Estimated by a model fitted to DFT

{"compound": "C2/c Ba2ZnO3(001) with a P6_3/mmc Co(0001) overlayer", "method": "estimated r2SCAN+rVV10", "remark": "this method failed a lab check: work of separation", "work per unit area to separate the interface into two free surfaces [J m-2]": 1.15}
{"compound": "Pm-3m TiRe(110) with a Fm-3m HfN(100) overlayer", "method": "estimated r2SCAN+rVV10", "work per unit area to separate the interface into two free surfaces [J m-2]": 3.7}
{"compound": "I41/amd YPO4(100) on R-3m RbDyO2(0001)", "method": "estimated r2SCAN+rVV10", "work per unit area to separate the interface into two free surfaces [J m-2]": 0.36}
{"compound": "Ni(001) on an α-cristobalite-type SiO2(001) substrate", "method": "estimated r2SCAN+rVV10", "remark": "this method failed a lab check: a work of adhesion's change between two substrates", "reversible work per unit area to separate the interface into two free surfaces [J m-2]": 2.14}